Properties predicted by machine learning (not simulated directly).

ML-r2SCAN meta-GGA run on hexagonal TiB2 (space group P6/mmm), (20-21)-oriented surface finished: work function = 4.30 eV
ML-GW (G0W0@r2SCAN) run on pyrochlore Gd2Zr2O7 finished: estimated band gap = 5.26 eV
ML-r2SCAN, quasi-harmonic to first order run on cubic Sc6Fe16Ga7Ge (space group Fm-3m) finished: mean linear thermal expansion at 300 K by r2SCAN = 9.1 10⁻⁶/K
ML-r2SCAN with HSE06's shift run on amorphous Hf62Si22Ti16 oxynitride with 68% N (remark: a learned potential made the glass; this method failed a lab check) finished: estimated Tauc gap = 3.04 eV
ML-r2SCAN meta-GGA run on ZrMoC2 (space group Pnma), (021) surface finished: work function = 3.52 eV
ML-r2SCAN+U run on tetragonal MnGaSnO4 (space group P4mm) finished: shear modulus = 54 GPa
ML-r2SCAN meta-GGA run on Mo3Sn on top of HfO2 (remark: a learned potential made the glass; this method failed a lab check) finished: effective work function = 4.08 eV
ML-r2SCAN+rVV10 run on tetragonal Li2SrSiSe4 (space group I-42m), (100)-oriented surface finished: ionization potential = 6.31 eV
ML-r2SCAN+U run on monoclinic CoP4O12 (space group P21) finished: hole mass = 9.7 m_e
ML-r2SCAN meta-GGA run on orthorhombic Ti3Co4Ge6 (space group Cmm2), (110)-oriented surface finished: surface energy = 1.52 J/m²
an ML model of a learned potential run on amorphous S52Ge37As11 finished: density = 3.33 g/cm³
ML-r2SCAN meta-GGA run on orthorhombic FeNiBi2B2 (space group Pmm2), neutral missing nickel atom, Ni-rich finished: formation energy = 1.65 eV